These calculated values have been blurred a little, so none is exact.

If you need the ΔEc (SiC relative to BiOBr) for SiC(100) (F-43m) deposited on BiOBr(001), approximate r2SCAN+rVV10 with HSE06 band edges gives 0.10 eV.
Within approximate HSE06, the transition level (+4/+2) above Ev for a complex of H at an interstitial site and the N vacancy in disilicon dinitride oxide (Cmc21) (remark: v_N–H_i(+4) may not be converged; v_N–H_i can rearrange into a lower defect; at or just beyond a band edge in HSE06) comes to -0.2 eV.
Using approximate HSE06, we find that the complex binding energy for neutral pair from neutral constituents (positive = bound) for Be on B's site next to Be on B's site in h-BN (P63/mmc) is about 0.7 eV.
This section concerns a complex of interstitial O and Ge replacing Y in cubic yttrium oxide (remark: Ge_Y–O_i(-1) is lower with its parts further apart), whose complex binding energy for Ge_Y^• + O_i′′ → (Ge_Y-O_i)′ (positive = bound) in approximate r²SCAN is about 0.17 eV.
In approximate HSE06, the ΔEm for 3D migration associated with Na diffusing interstitially in ordered zinc-blende SiGe (1+ charge state) is about 1.1 eV.
Modelling Ar diffusing interstitially in ordered ferroelectric HZO (neutral charge state) (remark: r2SCAN's barrier changed by -0.35 eV from the smaller supercell to the larger, so it may not be converged in the cell's size) with approximate HSE06, one finds that the migration energy (Em) parallel to [0 0 1] is 1.04 eV.
Within the approximate r2SCAN+rVV10 approximation, the interfacial work of separation for I4/mmm Bi2O2Se(103) on Pnma Sb2Se3(101) takes the value 0.15 J/m^2.
In the case of a complex of H at an interstitial site and the O vacancy in HZO (Pc, chemically ordered alloy), the complex binding energy for V_O^× + H_i′ → (V_O-H_i)′ (positive = bound) from approximate r²SCAN is 0.80 eV.
Applied to V_Si-mediated Ga_Si diffusion in 3C-silicon carbide (2- charge state, unpaired electrons: 3) (remark: The lowest form has the vacancy as far from the guest as the definition allows, so they may repel, and be kept together only by the definition; If the spin changes on the way, to 1 unpaired electrons, the barrier in r2SCAN could be as low as 3.69 eV; If the spin changes on the way, to 1 unpaired electrons, the barrier in HSE06 could be as low as 3.60 eV), approximate r²SCAN gives the highest TS energy among impurity hops as about 2.27 eV.
For a complex of S replacing O and F replacing O in quartz (silica) (P3221) (remark: F_O–S_O(+1) has rearranged away from the named sites), approximate HSE06 gives the complex binding energy for F_O^• + S_O^× → (F_O-S_O)^• (positive = bound) as about 0.70 eV.
Our approximate r²SCAN estimate of the upper-bound migration barrier for 3D percolation for V_N-mediated S_N diffusion in orthorhombic disilicon dinitride oxide (2+ charge state) (remark: At the highest saddle the closed shell isn't the lowest electronic state) is 7.35 eV.
Using approximate HSE06, we find that the complex binding energy for n-type limit, EF = Ec (positive = bound) for a complex of Ge replacing Y and Ca replacing Y in cubic yttrium oxide (remark: some electrons of Ca_Y–Ge_Y(-4) may be the host's own; some electrons of Ge_Y(-3) may be the host's own) is about -0.57 eV.
In the approximate r2SCAN+rVV10 with HSE06 band edges description of a vertical WSTe/MoTeSe heterostructure of monolayers, the ΔEc (WSTe relative to MoTeSe) is 1.2 eV.
The approximate HSE06 functional places the ΔEm for 3D migration for vanadium migration by the interstitial mechanism in In2O3 (Ia-3, bixbyite, charge +3, unpaired electrons: 2) at 1.7 eV.
Within the approximate r²SCAN approximation, the free energy of solute segregation to grain boundaries for the Ru host with Hf solute at T = 550 K takes the value about -0.61 eV.
The interface segregation energy E_seg with respect to bulk Si obtained with approximate HSE06 for B in place of Ge or Si at the interface of Ge on Si(001) (1.69×10¹⁴ per cm²) is -0.43 eV.
The approximate PBE0 prediction for the transition level (0/-2) above Ev of a complex of an O-on-N antisite and a N-on-O antisite in sinoite (disilicon dinitride oxide) is 5.5 eV.
